Estimates, from a fitted model

Columns: ML-estimated volume per atom [Å³]; ML-estimated Young's modulus [GPa]; ML-estimated melting temperature [K]; ML-estimated formation enthalpy [eV atom⁻¹]
ErS4As, 23.1 49.9 1200 -0.99
barium cerium cobalt oxide (BaCe2CoO5), 14.85 137 2000 -3.09
ErP2Pd2, 15.97 145 1700 -0.98
Ni5Sb2S4Br2O15, 14.36 72 1100 -1.26
LaGa3, 21.6 101 1400 -0.59
Hf6Se3O2, 17.53 164 2100 -1.76
Br3I6N5P3Sc3, 28.1 28.3 820 -0.96
intermetallic NbAg, 17.35 150 1600 0.13
SmAs2BiO8, 13.53 122 1400 -2.03
NiC2(ON)2 (C2/m, #12), 11.75 68 870 -0.49
TeCl3.99F0.01, 30.4 15.0 410 -0.66
intermetallic LaGa2Sn, 23.6 88 1100 -0.60
KLi5MnP4O14, 11.73 77 1100 -2.63
intermetallic Ca0.07Li0.93, 23.0 9.8 450 -0.02
Y3AuGeS7, 20.9 85 1500 -1.61
dysprosium phosphide (Dy3P2), 24.0 107 2300 -1.48